Properties predicted by machine learning for possibly hypothetical materials (not calculations)

* Hf4CoIr (space group Cmmm, #65): ML-r²SCAN localised surface plasmon Q factor (−ε1/ε2) for 633 nm light 0.00